Estimated by a model fitted to DFT

Ta on Hf's site next to a vacancy of O in hafnon (HfSiO4) was studied in estimated HSE06, where its fixed-charge binding energy for Ta_Hf(-1) + v_O(-1) → Ta_Hf–v_O(-2) equals 1.39 eV.
F on the O sublattice adjacent to substitutional Nb on the Hf site in monoclinic HfO2 was studied in surrogate HSE06 (remark: shallow levels aren't counted), where its transition level for +1/0 relative to the VBM equals 4.12 eV.
Within estimated HSE06, Zr at a Si site beside a Re_Si substitution in α-quartz SiO2 (remark: shallow levels aren't counted) is found to have a transition level below conduction band (+1/0) of 3.56 eV.
Within estimated HSE06, Ga on Si's site next to Te on N's site in orthorhombic Si2N2O is found to have a binding energy of the pair in charge state -2 of -0.24 eV.
Within ML-predicted HSE06, C replacing an O atom paired with interstitial Ni in rutile SnO2 (remark: shallow levels aren't counted) is found to have a depth of the +7/+6 level below the CBM of 2.58 eV.
A Zr_Sc substitution next to a Be atom at an interstitial site in cubic Sc2O3 was studied in ML-HSE06 (remark: shallow levels aren't counted), where its +1/0 level relative to the VBM equals 5.07 eV.
Sb on Zn's site next to Si on Ga's site in InGaZnO4 in P2/m (an ordered alloy) was studied in ML-HSE06, where its energy released by the reaction Sb_Zn(+3) + Si_Ga(+1) → Sb_Zn–Si_Ga(+4) equals -0.83 eV.
S(O) diffusing via V(O) with charge -2 in wurtzite BeO was studied in ML-estimated r2SCAN, where its activation energy for migration equals 5.56 eV.
The +1 state of Li in interstitial configuration in In0.5Ga0.5As, with In and Ga in alternate (001) planes (the real alloy is mostly random) was studied in ML-HSE06, where its migration barrier equals 0.49 eV.
The F_O-Cu_i complex in Hf0.5Zr0.5O2 in hafnia's polar orthorhombic form, with Hf and Zr in alternate (001) planes was studied in ML-HSE06, where its binding energy (positive if they attract) (F_O(+1) + Cu_i(+2) → F_O–Cu_i(+3)) equals -0.28 eV.
Within estimated HSE06, a single N interstitial immediately neighbouring substitutional Mg on the Si site in 4H-SiC is found to have a binding energy (positive if they attract) (Fermi level at the valence band's top) of 1.56 eV.
Mn interstitial [+3] in litharge-type SnO was studied in ML-estimated r2SCAN, where its rate-limiting migration barrier equals 0.73 eV.
Within surrogate HSE06, the nearest-neighbour configuration of an extra H atom between lattice sites and one Ti atom in place of a host Ge atom in argutite (GeO2) is found to have a reaction energy gain for Ti_Ge(0) + H_i(+1) → Ti_Ge–H_i(+1) of 0.09 eV.
Within ML-estimated HSE06, a complex of Ga on the O site and La in place of one Al atom in α-Al2O3 (remark: shallow levels aren't counted) is found to have a E(+3/+1) − E_VBM of 2.95 eV.
Nb migration by the vacancy mechanism in GaN in P63mc (wurtzite, on Ga's site, paired with a vacancy of Ga, charge -1) was studied in estimated HSE06, where its migration enthalpy equals 2.77 eV.
The Si_Ge–V_Ge complex in the -2 charge state in Ge (diamond-cubic) was studied in ML-r2SCAN, where its diffusion barrier equals 1.28 eV.
A single Mn interstitial adjacent to the Mg-on-Zr substitution in monoclinic ZrO2 was studied in ML-HSE06 (remark: shallow levels aren't counted), where its transition level above valence band (+1/0) equals 2.52 eV.
Within surrogate HSE06, the I_N-K_Al pair in wurtzite AlN in P63mc is found to have a binding energy (positive if they attract) (I_N(+2) + K_Al(-1) → I_N–K_Al(+1)) of 2.09 eV.
Within estimated HSE06, P on interstitial sites with charge +3 in La2O3 in P-3m1 (hexagonal) is found to have an energy barrier for diffusion (excluding formation) of 1.85 eV.
Within ML-estimated HSE06, a complex of the Y_Cu substitutional defect and one Ca atom in place of a host Cu atom at nearest-neighbour separation in Cu2O in Pn-3m is found to have a binding energy in the neutral charge state of 0.51 eV.
Tellurium replacing a silicon atom beside substitutional manganese on the silicon sublattice in silicon was studied in ML-HSE06, where its binding energy of the complex formed via Mn_Si(0) + Te_Si(+2) → Mn_Si–Te_Si(+2) equals 0.85 eV.
Diffusing He interstitials, q = 0 in β-Ga2O3 was studied in ML-estimated HSE06, where its migration barrier equals 0.37 eV.
The Ag_Ga-Na_Ga complex in zinc-blende GaAs was studied in estimated HSE06 (remark: shallow levels aren't counted), where its -3/-4 transition level relative to the CBM (downward) equals 0.04 eV.
Within ML-estimated HSE06, Ba on W's site next to interstitial Ni in bulk 2H-WS2 is found to have a binding energy (positive if they attract) (Fermi level at the valence band's top) of 0.56 eV.